| formula | space group | case | theory | result |
|---|---|---|---|---|
| Y4In3Mg | #229 | neutral In vacancy defect (v_In), In-rich regime | ML-DFT-r2SCAN | formation enthalpy 1.7 eV |
| ThIr2 | #6 | (201) face | ML-RPBE | E_ads(C) from RPBE 1.9 eV |